# Learned estimates of DFT results for real and hypothetical materials

Crystal; Space group; System; Method; Remark; Result
CdAg2GeTeS3; Cm, #8; point defect V_{Cd}; ML-r²SCAN+rVV10 with HSE06 band edges; further charges may be stable; E(0/-) - E_VBM 0.18 eV
Pb2TiO4; P42/mbc, #135; point defect Pb_{Ti}, in the growth that favours it most; ML-r²SCAN with HSE06 band edges; further charges may be stable; formation energy ΔEf with the Fermi level at the center of the bandgap 1.06 eV
crystalline TaZrN2 on amorphous HfO2; -; -; ML-r2SCAN; a learned potential made the glass; W_sep (unrelaxed) 1.23 J/m2
Hf3Li4S8; P4132, #213; point defect V_{S}[0], S-rich; ML-r2SCAN; -; formation enthalpy 4.28 eV
BaSi2B2O8; Pnma; (001) surface, from the bulk band edges; ML-r2SCAN; -; ionisation energy 7.47 eV
Li4Sc3Ga3Ag2S12; C2/m; -; ML-r2SCAN; -; total (electronic + ionic) dielectric constant 16.6
SrAg4Bi; F-43m; (110) surface; ML-r2SCAN; -; surface energy per unit area 0.70 J/m2
Ge2B2O7; C2/m, #12; -; ML-r2SCAN; -; ion-clamped dielectric constant 3.51
Cd2AuAlSe4; I-42m; Co on Se's site; ML-r²SCAN+rVV10 with HSE06 band edges; further charges may be stable; E(0/-) - E_VBM 1.12 eV
In8PdLa2; P-3m1, #164; -; ML-r2SCAN; -; ΔEf -0.55 eV atom⁻¹
PuPtCa2O6; C2/m, #12; -; ML-r2SCAN; -; total (electronic + ionic) dielectric constant 19.1
Ag2CsF7; Cmmm, #65; -; ML-r²SCAN+rVV10; -; predicted band gap Eg 1.02 eV
RuNb3; Fm-3m, #225; -; ML-r2SCAN; -; plasma frequency 6.16 eV
P63/mmc Re(0001) on I4/mmm Pr2O2Te(101); -; -; ML-r²SCAN+rVV10 with HSE06 band edges; "this method failed a lab check; 4f levels left out"; Ec − EF at the interface 0.98 eV
ordered Cd0.5Zn0.5PbAs2; I-4, #82; -; ML-HSE06+D3; -; ΔEf -0.01 eV atom⁻¹
CsPt2Se3; P-3m1; C on Se's site, in the growth that favours it most; ML-r²SCAN with HSE06 band edges; further charges may be stable; formation energy ΔEf with the Fermi level at the center of the bandgap 3.69 eV
UH4C8O6; P-1, #2; -; ML-r²SCAN and r²SCAN+rVV10; -; total (electronic + ionic) dielectric constant 5.21
Pt2Te3/H-terminated diamond(001) Schottky junction; -; -; ML-r²SCAN with HSE06 band edges; this method failed a lab check; Ec − EF at the interface 4.91 eV
film of KDyS2(0001) on MgRh2O4(110); -; -; ML-r²SCAN+rVV10 with HSE06 band edges; 4f levels left out; valence band offset ΔEv (positive if lower in MgRh2O4) 0.61 eV
P-3m1 Nd2O2Se(0001) on P63mc CdS(0001)A; -; -; ML-r²SCAN+rVV10 with HSE06 band edges; 4f levels left out; valence band offset ΔEv (positive if lower in CdS) 0.68 eV
amorphous Ba41P36B23 oxynitride with 21% N; -; -; ML-r²SCAN+rVV10; a learned potential made the glass; density (d) 4.06 g/cc
Ca4Mn2TlC3S5; Pmmn; -; ML-HSE06; -; predicted band gap Eg 0.59 eV
Mg3VTe6S14; Pnma; temperature: 300; ML-r2SCAN; -; directionally averaged lattice thermal conductivity κl at 300 K for a monoisotopic composition (Peierls–Boltzmann equation, r2SCAN) 1.07 W/(m·K)
amorphous Fe89B7In4; -; -; ML-r2SCAN; "a learned potential made the glass; the modulus is about 15% above a fully relaxed glass's"; modulus of elasticity 138 GPa
(102) W2AlCsO8 surface; Pmc21, #26; -; ML-r2SCAN; -; surface energy per unit area 0.59 J/m2
(110) Mg2TePo surface; I-42d, #122; from the bulk band edges; ML-r²SCAN+rVV10; -; ionisation energy 5.79 eV
Cs4SI2; I41/amd; -; ML-r2SCAN; -; ε∞ (r2SCAN) 2.87
Al6CdGa2Se10; Pca21; -; ML-r²SCAN+rVV10; -; directionally averaged lattice thermal conductivity κl at 300 K for a monoisotopic composition (Peierls–Boltzmann equation, r2SCAN) 2.76 W/(m·K)
ZrMoSi2; Pmn21, #31; -; ML-HSE06; -; predicted band gap Eg 0.00 eV
Cu2MgSiSe4(010) with a Dy2O3(110) overlayer; -; -; ML-r²SCAN+rVV10; this method failed a lab check; ideal work of separation 0.79 J/m2
SnGa3Te4; C2/m, #12; -; ML-r²SCAN and r²SCAN+rVV10; -; ion-clamped dielectric constant 10.0
(0001) Rh15Fe2Tm2 surface; R-3m, #166; -; an ML model of the study of adsorption in HSE06+D4 (starting from r²SCAN's structures); -; E_ads of OH (HSE06+D4) -0.78 eV